| crystal | theory | n-type Schottky barrier [eV] |
|---|---|---|
| Pd(111) on Mg2SiO4(100) (olivine structure) | ML-r²SCAN+rVV10 with HSE06 band edges | 4.12 |
| Pb(111) on NaF(001) (rock salt structure) | ML-r²SCAN+rVV10 with HSE06 band edges | 3.89 |
| V(110)/Ca-terminated orthorhombic perovskite-structured CaTiO₃(010) interface | ML-r²SCAN+rVV10 with HSE06 band edges | 0.18 |
| Cu(001)/antifluorite-structured Na₂O(111) interface | ML-r²SCAN+rVV10 with HSE06 band edges | 2.47 |
| Sn(100) on AlF3(10−10) (rhombohedral trifluoride structure) | ML-r²SCAN+rVV10 with HSE06 band edges | 1.94 |
| Re(0001)/HfO₂(110) (polar orthorhombic hafnia type) interface | ML-r²SCAN+rVV10 with HSE06 band edges | 2.58 |
| La(111)/Hf-terminated orthorhombic perovskite-structured SrHfO₃(010) interface | ML-r²SCAN+rVV10 with HSE06 band edges | 1.09 |
| CoAl(110)/scheelite-structured BaWO₄(101) interface | ML-r²SCAN+rVV10 with HSE06 band edges | 2.32 |
| Ag(111)/Ga₂O₃(0001) (corundum type) interface | ML-r²SCAN+rVV10 with HSE06 band edges | 1.97 |
| Ni(001)/lithium niobate-structured LiTaO₃(101̄0) interface | ML-r²SCAN+rVV10 with HSE06 band edges | 1.47 |
| In(101)/γ-LiAlO2-structured LiAlO₂(100) interface | ML-r²SCAN+rVV10 with HSE06 band edges | 2.12 |
| V(110) on YOF(0001) (rhombohedral oxyfluoride structure) | ML-r²SCAN+rVV10 with HSE06 band edges | 2.23 |
| Ti(0001)/orthorhombic perovskite-structured LaGaO₃(120) interface | ML-r²SCAN+rVV10 with HSE06 band edges | 1.59 |
| Rh(001)/Ga₂O₃(010) (β-gallia type) interface | ML-r²SCAN+rVV10 with HSE06 band edges | 1.32 |
| W(110)/wurtzite-structured BeO(112̄0) interface | ML-r²SCAN+rVV10 with HSE06 band edges | 5.04 |
| Cu(111)/Sr-terminated orthorhombic perovskite-structured SrSnO₃(010) interface | ML-r²SCAN+rVV10 with HSE06 band edges | 0.63 |